At the ML-HSE06 hybrid DFT level, Mn on Ca's site in CaAl2Te4 (space group P4/nbm) (remark: further charges may be stable) shows a (+1/0) charge transition level above the VBM of 0.01 eV.
According to ML-r2SCAN with HSE06 band edges, S substituting for N in tetragonal BaHfN2 (space group P4/nmm, no. 129) (remark: further charges may be stable) has a (+1/0) charge transition level above the VBM of 2.27 eV.
At the ML-r2SCAN with HSE06 band edges level, Cl substituting for O in monoclinic C10H9NO (space group P2_1, no. 4) (remark: further charges may be stable) shows a (+1/0) charge transition level above the VBM of 1.44 eV.
According to ML-HSE06 hybrid DFT, an As-on-Ga antisite defect in orthorhombic As3Ga5Se3 (space group Pmm2, no. 25) (remark: further charges may be stable) has a (+1/0) charge transition level above the VBM of 0.63 eV.
According to ML-HSE06 hybrid DFT, a S-on-Zn antisite defect in orthorhombic AgPS4Zn (space group Pna2_1, no. 33) (remark: further charges may be stable) has a (+1/0) charge transition level above the VBM of 0.44 eV.
At the ML-DD-RSH-CAM level, Pm substituting for Na in tetragonal Be2K2Na4O5 (space group P4_2/mnm, no. 136) (remark: further charges may be stable; 4f levels left out) shows a (+1/0) charge transition level above the VBM of 6.20 eV.
At the ML-DD-RSH-CAM level, an O interstitial in monoclinic Ac2O6ScY (space group Cc, no. 9) (remark: further charges may be stable) shows a (+1/0) charge transition level above the VBM of 1.38 eV.
According to ML-HSE06 hybrid DFT, a vacant S site in tetragonal MgS2Zn (space group I-42d, no. 122) (remark: further charges may be stable) has a (+1/0) charge transition level above the VBM of 1.99 eV.
According to ML-DD-RSH-CAM, F on S's site in Ag2CdGeS4 (space group Pmn21) (remark: further charges may be stable) has a (+1/0) charge transition level above the VBM of 1.95 eV.
At the ML-r2SCAN with HSE06 band edges level, S on F's site in LiHo3Ge2O8F2 (space group C2/c) (remark: further charges may be stable; 4f levels left out) shows a (+1/0) charge transition level above the VBM of 2.62 eV.
According to ML-HSE06 hybrid DFT, a Te-on-Ge antisite defect in rhombohedral Ge2SeTe (space group R3m, no. 160) (remark: further charges may be stable) has a (+1/0) charge transition level above the VBM of 0.01 eV.
At the ML-HSE06 hybrid DFT level, Al substituting for P in triclinic BaCu3P9Sn (space group P-1, no. 2) (remark: further charges may be stable) shows a (+1/0) charge transition level above the VBM of 0.23 eV.
At the ML-r2SCAN with HSE06 band edges level, F on O's site in BaTi4O9 (space group Pmmn) (remark: further charges may be stable) shows a (+1/0) charge transition level above the VBM of 3.81 eV.
According to ML-r2SCAN with HSE06 band edges, Al substituting for Mg in monoclinic magnesium metagermanate (space group C2/c, no. 15) (remark: further charges may be stable) has a (+1/0) charge transition level above the VBM of 4.45 eV.
At the ML-HSE06 hybrid DFT level, Sc substituting for O in LuGG garnet (remark: further charges may be stable) shows a (+1/0) charge transition level above the VBM of 4.24 eV.
According to ML-HSE06 hybrid DFT, Cl substituting for O in monoclinic Al14Mg3O24 (space group Cm, no. 8) (remark: further charges may be stable) has a (+1/0) charge transition level above the VBM of 6.09 eV.
At the ML-HSE06 hybrid DFT level, N substituting for O in monoclinic Lu2O7Sn4 (space group P2_1, no. 4) (remark: further charges may be stable) shows a (+1/0) charge transition level above the VBM of 0.05 eV.
At the ML-HSE06 hybrid DFT level, a Sr interstitial in orthorhombic Co6O11Sr2 (space group Pnnm, no. 58) (remark: further charges may be stable) shows a (+1/0) charge transition level above the VBM of 3.02 eV.
At the ML-HSE06 hybrid DFT level, P substituting for N in monoclinic N3Sr2V (space group C2/c, no. 15) (remark: further charges may be stable) shows a (+1/0) charge transition level above the VBM of 0.44 eV.
According to ML-DD-RSH-CAM, I substituting for S in orthorhombic Cd4SSe3 (space group Pmn2_1, no. 31) (remark: further charges may be stable) has a (+1/0) charge transition level above the VBM of 2.26 eV.
According to ML-r2SCAN with HSE06 band edges, N substituting for C in cubic CLiSc (space group F-43m, no. 216) (remark: further charges may be stable) has a (+1/0) charge transition level above the VBM of 1.49 eV.
At the ML-r2SCAN with HSE06 band edges level, Zr substituting for La in tetragonal La4O7Se3Si2 (space group I4_1/amd, no. 141) (remark: further charges may be stable) shows a (+1/0) charge transition level above the VBM of 2.17 eV.
At the ML-r2SCAN with HSE06 band edges level, Al on Mg's site in Mg3ZnO4 (space group Cm) (remark: further charges may be stable) shows a (+1/0) charge transition level above the VBM of 4.23 eV.
According to ML-HSE06 hybrid DFT, N on S's site in SiS2 (space group P21/c) (remark: further charges may be stable) has a (+1/0) charge transition level above the VBM of 0.68 eV.